At the ML-r2SCAN, quasi-harmonic to first order level, InLaO₃ (R3̄c, no. 167) shows an average linear CTE at 300 K (r2SCAN) of 8 ×10⁻⁶ K⁻¹.

At the ML-r2SCAN+rVV10 level, RbCuTeS₃ (P2₁/c, no. 14) shows a valence-band hole effective mass of 2.5 m₀.

At the ML-r2SCAN meta-GGA level, amorphous Co39Y25B20Si16 (remark: a learned potential made the glass) shows a density (d) of 5.9 g/cm3.

At the ML-r2SCAN meta-GGA level, LiTa2Co2CuAl2 (R3m) shows a bulk modulus B_0 of 176 GPa.

At the ML-HSE06 hybrid DFT level, Ca₂Si₇Se₁₆ (P4̄b2, no. 117) shows a predicted band gap of 2.9 eV.

At the ML-r2SCAN meta-GGA level, K5MgPb2AuI12 (Pmm2) (temperature: 300) shows a directionally averaged lattice thermal conductivity κ_l at 300 K for a monoisotopic composition (Peierls–Boltzmann equation, r2SCAN) of 0.27 W m⁻¹ K⁻¹.

At the ML-r2SCAN meta-GGA level, InSi3NiGe2As5 (P-42c) shows a directionally averaged lattice thermal conductivity κ_l at 300 K for a monoisotopic composition (Peierls–Boltzmann equation, r2SCAN) of 13 W m⁻¹ K⁻¹.

At the ML-r2SCAN meta-GGA level, SiO₂/HfO₂ (amorphous, oxide dipole layer with Gd/In = 75/25) (remark: a learned potential made the glass; this method failed a lab check; the HfO2 is largely crystalline) shows a V_th shift of -0.37 V.